Machine-learning estimates, not calculations

formula & functional & work of separation [J/m²] \\
\hline
R-3m B6As(10-11) on I4/mmm OsAl2(101) & ML-estimated r2SCAN+rVV10 & 3.48 \\
Fd-3m Ge(111) on Pbcm CaNb2O4(010) & ML-estimated r2SCAN+rVV10 & 1.38 \\
C2/c Cu6Sn5(110) on Im-3m Ta(100) & ML-estimated r2SCAN+rVV10 & 3.6 \\
rhombohedral Ni$_3$C(10-14) with an orthorhombic Nb$_2$B$_3$(010) overlayer & ML-estimated r2SCAN+rVV10 & 5.4 \\